ML-r2SCAN predicts that ScRhZn₂ in R-3m has a longitudinal sound speed of 4.87 km/s.
ML-r2SCAN gives Y₆AgSn₄Ir₃ in I4mm a longitudinal sound speed of 4.10 km/s.
ML-r2SCAN predicts that Y₃Ga₄Cu₃Ir₃S₁₈ in P2₁/m has a longitudinal sound speed of 5.00 km/s.
ML-r2SCAN gives NbPt₉Ga₂ in P4/mmm a longitudinal sound speed of 4.46 km/s.
ML-r2SCAN predicts that CoV₄W₃ in Pmmm has a longitudinal sound speed of 5.45 km/s.
ML-r2SCAN gives Ba₃Ca₂Si₅Rh₆ in I-4m2 a longitudinal sound speed of 4.33 km/s.
ML-r2SCAN gives ScNbSi in I4/mmm a longitudinal sound speed of 5.93 km/s.
ML-r2SCAN gives Pd₃PtGa₂ in P2 a longitudinal sound speed of 4.44 km/s.